Surrogate-model predictions

When a nearest-neighbor Ni_i–F_C pair in 4H-silicon carbide is calculated with ML-predicted DFT-HSE06, the binding energy (positive if they attract) (Fermi level at the conduction band's bottom) is 2.14 eV.
We ran ML-estimated DFT-HSE06 on Se on O's site next to interstitial K in α-Al2O3 (R-3c) (remark: shallow levels aren't counted) and found that its transition level above valence band (+3/+2) is 0.98 eV.
When a nearest-neighbor N_O–B_Hf pair in monoclinic hafnium dioxide is calculated with ML-predicted DFT-HSE06, the binding energy (positive if they attract) (B_Hf(-1) + N_O(+4) → B_Hf–N_O(+3)) is 3.96 eV.